Estimates for ideal, clean interfaces

compound, theory, remark, W_sep [J m⁻²]
hexagonal CdS (10-10) deposited on rhombohedral RbSmO2 (10-14), ML-predicted r2SCAN+rVV10, -, 0.64
tetragonal TiAlN2 (001) [rock salt (100)] deposited on cubic Ni3Si (110), ML-predicted r2SCAN+rVV10, -, 3.66
trigonal InSiTe3 (0001) deposited on cubic Rb2Te (111), ML-predicted r2SCAN+rVV10, -, 0.25
Cd(0001) on TaB(101) (CrB structure), ML-predicted r2SCAN+rVV10, "this method has passed no lab check, and failed one on pairs that react", 2.22